A fitted model's guesses for real and hypothetical materials (not calculations)

[ML-r2SCAN+rVV10] La2InTe2S2 (I4/mmm): interband ε2 (1 eV) = 2.28
[ML-r²SCAN] hexagonal TaTiAl₃GaB₇ (P6̄m2): interband ε2 (1 eV) = 24.2